Machine-learned estimates follow: all values approximate what the named method would give, and none is a calculation or measurement. Some random noise has been added.

Result for Ru at an interstitial site and In occupying one Si site on neighbouring sites in silicon, estimated HSE06 level, pair binding strength (energy by which the neutral pair lies below its separate neutral constituents): 1.4 eV.
The estimated HSE06 functional places the neutral-pair binding energy (positive when the pair is more stable than its separate neutral parts) for Zr occupying one Ge site in the first coordination shell of substitutional Y on the Si site in SiGe (F-43m) at 2.5 eV.
Method: estimated HSE06; property: defect binding energy (pair and separate parts all uncharged, positive means bound); structure: the H interstitial immediately neighbouring Ba substituting for Si in SiGe, ordered as zinc blende (the real alloy is random); value: 2.4 eV.
Estimated HSE06 predicts the binding energy (neutral pair relative to its separate neutral parts, positive if bound) for the first-neighbour pair formed by one Pt atom in an interstitial position and Ru at a site normally held by Si in SiGe, ordered as zinc blende (the real alloy is random) to be 1.8 eV.
The estimated HSE06 value of the total vacancy-dopant binding energy for the vacancy-dopant cluster AlSb3V in Ge (remark: all defects neutral) is 5.36 eV.
